## Rb₂TaTl₃SeCl₈ (Cc, no. 9)
ML-r2SCAN results
electronic permittivity by r2SCAN: 3.60

## TiSn3O8 (Pmn21)
ML-r2SCAN results
electronic permittivity by r2SCAN: 4.62

## LiNdO2 (R-3m)
ML-HSE06 results
electronic permittivity: 3.54

## C₁₇H₁₃NO₃ (P1̄, no. 2)
ML-r2SCAN+rVV10 and HSE06 results
electronic permittivity: 3.15

## Li3GdBr6 (P21/c)
ML-r2SCAN+rVV10 and HSE06 results
electronic permittivity: 3.31

## Cs2Sm2CoGe3Te9 (P-1)
ML-HSE06 results
electronic permittivity: 7.27

## strontium zirconium titanium nitride Sr₅Zr₂Ti₃N₁₀ (R3̄m, no. 166)
ML-r2SCAN results
electronic permittivity by r2SCAN: 8.9

## Ca6N2Se3 (R-3c)
ML-HSE06 results
electronic permittivity: 5.19